{"compound": "MgMnO2", "space_group": "No. 227", "method": "ML-r²SCAN+U", "formation enthalpy [eV atom⁻¹]": -2.49}
{"compound": "Ba12Mn12Al5Au5O4", "space_group": "No. 46", "method": "ML-r²SCAN", "formation enthalpy [eV atom⁻¹]": -0.79}
{"compound": "K4Y4HgCCl13", "space_group": "No. 2", "method": "ML-r²SCAN+rVV10", "formation enthalpy [eV atom⁻¹]": -2.26}
{"compound": "Fr2IrPd4Zn3", "space_group": "No. 115", "method": "ML-r²SCAN", "formation enthalpy [eV atom⁻¹]": -0.20}
{"compound": "Ra2InIrO6", "space_group": "P63/m", "method": "ML-r²SCAN", "formation enthalpy [eV atom⁻¹]": -1.99}
{"compound": "BaCu2Sn", "space_group": "P21/m", "method": "ML-r²SCAN", "formation enthalpy [eV atom⁻¹]": -0.28}
{"compound": "Y5PtSb4", "space_group": "No. 87", "method": "ML-r²SCAN", "formation enthalpy [eV atom⁻¹]": -1.30}
{"compound": "PrRu2SiC", "space_group": "No. 63", "method": "ML-r²SCAN", "formation enthalpy [eV atom⁻¹]": -0.60}
{"compound": "CePSe3", "space_group": "No. 58", "method": "ML-r²SCAN+rVV10", "formation enthalpy [eV atom⁻¹]": -1.15}
{"compound": "Cs3MnCl6", "space_group": "No. 139", "method": "ML-r²SCAN+U+rVV10", "formation enthalpy [eV atom⁻¹]": -1.94}
{"compound": "LaThSc4Ga6Rh4", "space_group": "No. 10", "method": "ML-r²SCAN", "formation enthalpy [eV atom⁻¹]": -0.84}
{"compound": "Sn8Si3Te4S", "space_group": "No. 166", "method": "ML-r²SCAN", "formation enthalpy [eV atom⁻¹]": -0.05}
{"compound": "TaS2I2", "space_group": "P-1", "method": "ML-r²SCAN+rVV10", "formation enthalpy [eV atom⁻¹]": -0.72}
{"compound": "Y2Au12ScIrO24", "space_group": "No. 148", "method": "ML-r²SCAN", "formation enthalpy [eV atom⁻¹]": -0.86}
{"compound": "ScMnNi20H28O24", "space_group": "C2/c", "method": "ML-r²SCAN+U+rVV10", "formation enthalpy [eV atom⁻¹]": -0.93}
{"compound": "Eu2CuCl6", "space_group": "No. 225", "method": "ML-r²SCAN", "formation enthalpy [eV atom⁻¹]": -2.14}
{"compound": "Sc2Mg3Hg3", "space_group": "No. 119", "method": "ML-r²SCAN", "formation enthalpy [eV atom⁻¹]": -0.31}
{"compound": "Os11IrSi12", "space_group": "P3", "method": "ML-r²SCAN", "formation enthalpy [eV atom⁻¹]": -0.35}
{"compound": "TiRhIrGa", "space_group": "No. 216", "method": "ML-r²SCAN", "formation enthalpy [eV atom⁻¹]": -0.85}
{"compound": "Ca2Rh5InAs2", "space_group": "No. 127", "method": "ML-r²SCAN", "formation enthalpy [eV atom⁻¹]": -0.72}
{"compound": "Ba2Zn3Ni9SnPt10", "space_group": "No. 187", "method": "ML-r²SCAN", "formation enthalpy [eV atom⁻¹]": -0.35}
{"compound": "TlCuPb4Se4N8Cl4", "space_group": "No. 62", "method": "ML-r²SCAN+rVV10", "formation enthalpy [eV atom⁻¹]": -0.24}
{"compound": "SrRh3IrSb", "space_group": "Cmcm", "method": "ML-r²SCAN", "formation enthalpy [eV atom⁻¹]": -0.35}
{"compound": "La6ZrO8", "space_group": "No. 225", "method": "ML-r²SCAN", "formation enthalpy [eV atom⁻¹]": -3.16}